Neural-network predictions for possibly hypothetical materials (not first-principles results)

orthorhombic YAg5Ga2 (Immm) / ML-r²SCAN / interband part of Im ε(ω) at a photon energy of 1 eV 39
Mg3Pt12Pd (P4/mmm) / ML-r²SCAN / interband part of Im ε(ω) at a photon energy of 1 eV 57
tetragonal Ti2WV2 (P4/mbm) / ML-r²SCAN / interband part of Im ε(ω) at a photon energy of 1 eV 45
cubic Ta6CoPd (Pm-3) / ML-r²SCAN / interband part of Im ε(ω) at a photon energy of 1 eV 59
tetragonal Tb10B2I15 (P4/mmm) / ML-r²SCAN+rVV10 / interband part of Im ε(ω) at a photon energy of 1 eV 2.5
Mg5Au2Ca (Pbam) / ML-r²SCAN / interband part of Im ε(ω) at a photon energy of 1 eV 44
hexagonal Hf6SnGeP (P-62m) / ML-r²SCAN / interband part of Im ε(ω) at a photon energy of 1 eV 31
tetragonal SmCuP2 (I4/mmm) / ML-r²SCAN / interband part of Im ε(ω) at a photon energy of 1 eV 13
La2ScGa3Si4 (P-4m2) / ML-r²SCAN / interband part of Im ε(ω) at a photon energy of 1 eV 43
Mg7Au2Sn (I4/mmm) / ML-r²SCAN / interband part of Im ε(ω) at a photon energy of 1 eV 25
tetragonal SrIr4Si6 (I-42m) / ML-r²SCAN / interband part of Im ε(ω) at a photon energy of 1 eV 9
rhombohedral Hf2Ta2GaCN3 (R-3m) / ML-r²SCAN / interband part of Im ε(ω) at a photon energy of 1 eV 42
orthorhombic TiPd3Mo4 (Pmmm) / ML-r²SCAN / interband part of Im ε(ω) at a photon energy of 1 eV 58
tetragonal KSr2Pt2 (P4/mbm) / ML-r²SCAN / interband part of Im ε(ω) at a photon energy of 1 eV 12
ZrHf3Sb2P2 (P3m1) / ML-r²SCAN / interband part of Im ε(ω) at a photon energy of 1 eV 34
orthorhombic NiBiP (Pmn2_1) / ML-r²SCAN / interband part of Im ε(ω) at a photon energy of 1 eV 33
monoclinic Mo2AuIr (C2/m) / ML-r²SCAN / interband part of Im ε(ω) at a photon energy of 1 eV 51
orthorhombic Ru4GaGe3 (Pmm2) / ML-r²SCAN / interband part of Im ε(ω) at a photon energy of 1 eV 14
trigonal YMg2InLa2 (P-3m1) / ML-r²SCAN / interband part of Im ε(ω) at a photon energy of 1 eV 36
tetragonal Sr9La3Ge8Pt8 (P4/mbm) / ML-r²SCAN / interband part of Im ε(ω) at a photon energy of 1 eV 17
orthorhombic Y2ZnTi3 (Pmm2) / ML-r²SCAN / interband part of Im ε(ω) at a photon energy of 1 eV 38
hexagonal Mo2N (P6_3/mmc) / ML-r²SCAN / interband part of Im ε(ω) at a photon energy of 1 eV 21
tetragonal CaMn5Ag6AsP2 (P4/mmm) / ML-r²SCAN / interband part of Im ε(ω) at a photon energy of 1 eV 24
orthorhombic Ba3MnAlCu4 (Pmmn) / ML-r²SCAN / interband part of Im ε(ω) at a photon energy of 1 eV 32